Surrogate-model predictions

surrogate HSE06 run on 2H-MoS2, O occupying one S site in the first coordination shell of the Si_S substitutional defect finished: Fermi-level-dependent binding energy at the valence band's top = 0.19 eV
ML-estimated HSE06 run on wurtzite GaN, extra, interstitial Cl atom beside a Sc_Ga substitution finished: binding energy (positive if they attract) (Sc_Ga(0) + Cl_i(-1) → Sc_Ga–Cl_i(-1)) = 0.66 eV
surrogate HSE06 run on wurtzite AlN, complex of a Sc atom occupying an Al site and a Cl_i interstitial finished: energy lowering upon pairing, Sc_Al(0) + Cl_i(+1) → Sc_Al–Cl_i(+1) = 0.43 eV
ML-HSE06 run on fluorite CeO2, Ti_Ce substitutional defect and F at an interstitial site side by side finished: binding energy for all-neutral constituents = 0.68 eV
ML-estimated HSE06 run on α-Al2O3, Hf_Al-Ni_i complex finished: complex binding energy, Hf_Al(0) + Ni_i(0) → Hf_Al–Ni_i(0) = 1.04 eV
ML-estimated HSE06 run on monoclinic HfO2 (P21/c), Na at an interstitial site and a single Sr atom replacing Hf on neighbouring sites finished: reaction energy gain for Sr_Hf(+1) + Na_i(+1) → Sr_Hf–Na_i(+2) = 0.09 eV
ML-estimated HSE06 run on rhombohedral LaAlO3 (R-3c), Fe_La substitutional defect in the first coordination shell of Ca occupying one Al site finished: binding energy of the pair in charge state +1 = 1.03 eV
surrogate HSE06 run on zinc-blende GaAs, complex of Sn at a site normally held by Ga and Ag on the Ga sublattice at nearest-neighbour separation finished: fixed-charge binding energy (q = +1) = 0.1 eV